Values estimated by a neural network

Calculations on the Os (10-10)–ML WSSe (S side down) interface with ML-r2SCAN+rVV10 yield a work of separation without relaxation of 1.57 J m⁻².
Calculations on a (001)-oriented Nd4AlSe3 surface (space group I4/mmm, tetragonal) with ML-r2SCAN+rVV10 yield a work function φ of 3.07 eV.
With ML-r2SCAN, we obtain for Cs2Rb2CeThMo6O24 (space group P-1, triclinic) a predicted band gap of 2.50 eV.
With ML-r2SCAN, we obtain for Sc10Ni3Te3 (space group P-62m) a ħω_p of 1.85 eV.
Calculations on a (111)-oriented Y2CdSe4 surface (space group Fd-3m, cubic) (from the bulk band edges) with ML-r2SCAN+rVV10 yield an ionization potential of 4.90 eV.
Calculations on the chalcopyrite CaGeN2 (100)/tetragonal Ba2ZrO4 (001) heterojunction with ML-r2SCAN+rVV10 with HSE06 band edges yield a valence band offset of CaGeN2 with respect to Ba2ZrO4 of 1.39 eV.
With ML-r2SCAN+rVV10 with HSE06 band edges, we obtain for the trigonal MgAl2C2 (0001)/double perovskite Ca3WO6 (010) heterojunction a valence band offset of MgAl2C2 with respect to Ca3WO6 of 3.57 eV.
Calculations on Y16Bi15MnO48 (space group P1, triclinic) with ML-r2SCAN yield a modulus of rigidity (G) of 35.6 GPa.
With ML-DD-RSH-CAM, we obtain for the S_Ti defect in Rb2TiTeS2 (space group Cmcm, orthorhombic) (remark: further charges may be stable) a (0/+1) charge transition level above the VBM of 0.59 eV.
Calculations on Mg2AsN3 (space group Cmc21, orthorhombic) with ML-r2SCAN yield a direction-averaged phonon thermal conductivity of the isotopically pure crystal at 300 K from the Boltzmann transport equation with r2SCAN of 44 W/mK.
With ML-HSE06, we obtain for the (100) surface of LiGeNbO5 (space group P21/c) (from the bulk band edges) an ionization potential of 9.00 eV.
With ML-r2SCANh, we obtain for B5O3N3 (space group Pmmn) an electronic dielectric constant of 3.00.
Calculations on Cr migration by the interstitial mechanism in CuCr2O4 (space group Pnma) (charge: 2, path: the easiest) with ML-HSE06 on a learned potential's paths yield a diffusion energy barrier of 1.37 eV.
Calculations on the H-terminated diamond (110)–Sb interface with ML-r2SCAN yield an areal energy density of the interface of -0.46 J m⁻².
With ML-r2SCAN+rVV10 with HSE06 band edges, we obtain for monolayer InSe on Rh(110) (remark: this method failed a lab check) a Schottky barrier Φn of 0.70 eV.
Calculations on a (11-23)-oriented YTi10Al4AgAu4 surface (space group R-3m, rhombohedral) with ML-r2SCAN+rVV10 yield a γ_surf of 2.04 J m⁻².
With ML-HSE06 with spin–orbit coupling, we obtain for the In0.5Al0.5As0.5625Sb0.4375–InAsSb (6.25% Sb) heterointerface on GaAs(001) (remark: this method failed a lab check) a conduction band offset of InAs0.9375Sb0.0625 with respect to In0.5Al0.5As0.5625Sb0.4375 of -0.70 eV.
With ML-r2SCAN+rVV10 with HSE06 band edges, we obtain for the β-YSF (10-10)/cubic SiC2N4 (100) heterojunction, coincidence cell 4 a valence band offset of YSF with respect to SiC2N4 of 0.38 eV.
Calculations on the a-HfO2/YZr interface with ML-r2SCAN (remark: a learned potential made the glass) yield an ideal work of separation with unrelaxed surfaces of 3.63 J m⁻².
Calculations on ScHf3Ag4Sn4 (space group P-43m, cubic) with ML-r2SCAN yield a predicted band gap of 0.00 eV.
Calculations on the P_S defect in KNdS2 (space group R-3m, rhombohedral) with ML-HSE06 (remark: further charges may be stable; 4f levels left out) yield a (−1/0) charge transition level above the VBM of 1.36 eV.
Calculations on orthorhombic Mo2C (101) deposited on trigonal CaMg2Bi2 (0001) with ML-r2SCAN+rVV10 (remark: this method failed a lab check) yield a separation work of 2.25 J m⁻².
With ML-r2SCAN with HSE06 band edges, we obtain for the Ge (110)–TiGa3 interface (remark: this method failed a lab check) a Schottky barrier Φn of 0.53 eV.
With ML-r2SCAN+rVV10, we obtain for melt-quenched amorphous 42.9Al2O3–49.6TiO2–7.5Sc2O3 (mol%) (remark: a learned potential made the glass) a ρ of 3.53 g/cm3.
Calculations on Na3LaI2Cl6 (space group C2/m) with ML-r2SCAN+U yield an effective mass of holes of 4.0 mₑ.
Calculations on Zn3RuAu4 (space group R-3m, rhombohedral) with ML-r2SCAN yield a bulk elastic modulus of 151 GPa.
With ML-r2SCAN+U, we obtain for FrCr(CO3)2 (space group Cm, monoclinic) (remark: without LO-TO splitting) a top zone-centre optical mode of 1487 cm^-1.
With ML-r2SCAN with HSE06's shift, we obtain for amorphous Se56Ba44 oxide (remark: a learned potential made the glass; this method failed a lab check) a predicted Tauc band gap of 4.65 eV.
Calculations on NiS2 (space group Pa-3, cubic) with ML-PBEsol yield a resistivity ρ at 300 K of 45.8 uOhm cm.
With ML-r2SCAN, we obtain for a single palladium impurity atom in Ti (space group P63/mmc, hexagonal) a solution enthalpy referenced to the pure solute element of -0.73 eV.
With ML-r2SCAN+rVV10, we obtain for Na6GaP3 (space group P-1, triclinic) (temperature: 300) a direction-averaged phonon thermal conductivity of the isotopically pure crystal at 300 K from the Boltzmann transport equation with r2SCAN of 1.03 W/mK.
With ML-r2SCAN+U, we obtain for the (110) surface of NiVF6 (space group Fm-3m) (from the bulk band edges) an ionization potential of 8.20 eV.